Approximate values from a learned model for materials that may not exist (not simulated directly).

formula	theory	remark	result
amorphous SiScTiOxNy (Si:Sc:Ti = 63:31:6, O:N = 81:19)	ML-DFT-r2SCAN	a learned potential made the glass	predicted gap with tail states 2.77 eV
amorphous Si70Y30 oxide	ML-DFT-r2SCAN	a learned potential made the glass	predicted gap with tail states 4.73 eV
amorphous Mg14S35Se30Si21	ML-r2SCAN+D3	a learned potential made the glass	predicted gap without tail states 2.65 eV
amorphous As7Ga46Se47	ML-DFT-HSE06	a learned potential made the glass	predicted gap without tail states 2.44 eV
amorphous Si0.48Mg0.29Al0.23O1.595	ML-DFT-HSE06	a learned potential made the glass	predicted gap with tail states 5.44 eV
amorphous Al6Ga45Ge23Te26	ML-DFT-HSE06	a learned potential made the glass	predicted gap without tail states 1.69 eV
amorphous Si48Ta46La6 oxide	ML-DFT-r2SCAN	a learned potential made the glass	predicted gap with tail states 3.94 eV
Ga70Ge17Sb5Si8 glass	ML-r2SCAN+D3	a learned potential made the glass	predicted gap without tail states 1.59 eV